rhombohedral CdCl2(0001)/hexagonal C(0001) junction
functional: ML-r2SCAN+rVV10
remark: this method failed a lab check
ideal work of separation: 0.3 J/m2

Fddd TiSi2(001) on Fm-3m ThO2(111), fit 2
functional: ML-r2SCAN+rVV10
remark: this method failed a lab check
ideal work of separation: 1.2 J/m2

hexagonal Hf(0001)/cubic SrTe(100) junction
functional: ML-r2SCAN+rVV10
remark: this method failed a lab check
ideal work of separation: 1.1 J/m2

β′-TaRu(111)/rhombohedral Sb2TeSe2(0001) junction
functional: ML-r2SCAN+rVV10
remark: this method failed a lab check
ideal work of separation: 2.5 J/m2

hexagonal Hf3Al3C5(0001)/orthorhombic KNbO3(010) junction
functional: ML-r2SCAN+rVV10
remark: this method failed a lab check
ideal work of separation: 2.0 J/m2

tetragonal BaNb7O9(001)/tetragonal NbP(001) junction
functional: ML-r2SCAN+rVV10
remark: this method failed a lab check
ideal work of separation: 2.4 J/m2

rhombohedral Bi2Te3(0001)/hexagonal Ti2AlC(0001) junction
functional: ML-r2SCAN+rVV10
remark: this method failed a lab check
ideal work of separation: 2.6 J/m2

monoclinic YNbO4(010)/pyrite-type RuTe2(110) junction
functional: ML-r2SCAN+rVV10
remark: this method failed a lab check
ideal work of separation: 0.5 J/m2

hexagonal Ru(0001)/cubic Li2Se(111) junction
functional: ML-r2SCAN+rVV10
remark: this method failed a lab check
ideal work of separation: 0.9 J/m2

cubic BAs(111)B/hexagonal MoC(10-11) junction
functional: ML-r2SCAN+rVV10
remark: this method failed a lab check
ideal work of separation: 3.5 J/m2

hexagonal Zr(10-10)/rhombohedral ScBO3(10-14) junction, fit 2
functional: ML-r2SCAN+rVV10
remark: this method failed a lab check
ideal work of separation: 1.6 J/m2

P-3m1 La2O3(0001) on Ibam Ba2ZnAs2(010)
functional: ML-r2SCAN+rVV10
remark: this method failed a lab check
ideal work of separation: 0.6 J/m2